These calculated values have been blurred a little, so none is exact

- corundum (Al2O3), C_O–Hf_Al center: approximate HSE06 association energy (C_O⁰ + Hf_Al⁺ ⇌ (C_O–Hf_Al)⁺, isolated defects minus complex) 0.44 eV
- ZrSiO4 in I4_1/amd, F_O–Vac_O center: approximate HSE06 (remark: the host may rearrange around F_O(-1)) association energy (F_O⁻ + Vac_O⁻ ⇌ (F_O–Vac_O)²⁻, isolated defects minus complex) 0.59 eV